Estimates, from a fitted model

Columns: ML-estimated tensile modulus [GPa]; ML-estimated enthalpy of formation [eV/atom]; ML-estimated thermal conductivity k [W/(cm K)]; ML-estimated hardness H [GPa]; ML-estimated atomic volume [Å³]
C1 Hf1 N4 Ti4: 446 -1.69 0.335 21.0 10.22
Pt₀.₈Rh₀.₂: 200 0.03 0.54 0.80 14.79
Li8CO6: 86 -2.13 0.0328 2.35 9.12
C4 Mn1 O6 (Pnnm, No. 58): 40.1 -1.25 0.0389 3.09 13.37
B1 Ir1: 233 -0.23 0.354 14.6 10.27
B2 Hf3 Sn1: 251 -0.77 0.273 10.1 15.85
N2 Sb1 (Pmmn, No. 59): 103 0.50 0.124 5.5 14.71
Ba2ZnN3: 75 -0.56 0.0161 3.81 19.62
Im-3m Fe0.9Ni0.1: 185 -0.01 0.55 2.75 11.94
TaSe: 120 -0.67 0.110 3.66 18.90
Al1 Dy1 Ni2 (Fm3̄m, No. 225): 123 -0.53 0.255 5.4 16.12
Al6 P1: 104 -0.14 0.342 3.87 18.20
B1 N1 O1 Ti3: 377 -1.92 0.205 15.8 10.23
Co5Si3: 256 -0.45 0.128 10.8 11.12
Pt2 Zr1: 177 -1.02 0.143 4.77 17.01